Estimates, from a fitted model

compound | ML-estimated lattice constant a [Å]
Ho26Ru8Mg9 (P4/mbm, tetragonal) is 12.28
CuPt3 (Fm-3m, cubic) is 4.328
Ca2NaFeN2 (P42/mnm, tetragonal) is 5.828
AuCuNiCo (Fm-3m, cubic) is 3.883
SiIN (R3m) is 6.45
NdSc3H6As2O14 (R-3m, rhombohedral) is 8.13
Sr2Mg3As2O2 (I4/mmm) is 4.223
TbSbS4 (I41/acd) is 9.01
Rb1.48Mg0.32Ti7.68O16 (I4/m) is 10.20
Na3Sr3InAs4 (P63mc, hexagonal) is 8.97
CrNi3 (Fm-3m, cubic) is 3.794
CeAl2Ni2N (I4/mmm, tetragonal) is 4.485
Y4NiIr (F-43m, cubic) is 10.32
Fe4NiB2P (I4/mcm, tetragonal) is 5.582
Co19Mn19In9Fe19Ge34 (Fm-3m, cubic) is 5.646
AgIrCl6 (Fm-3m) is 8.47
CuO3I (R-3m, rhombohedral) is 7.29
Dy0.81Tm0.19MnO3 (P63cm, hexagonal) is 7.03
Ni3CdPtO6 (R-3c, rhombohedral) is 6.203
V0.96W0.04O2 (P42/mnm) is 4.513
GdSnIr (P-62m, hexagonal) is 7.49
Zn0.88Cu0.12Al2O4 (Fd-3m, cubic) is 8.71
Ca0.27Y0.26F2.73 (Fm-3m) is 8.40
Be22Co (Fd-3m, cubic) is 8.36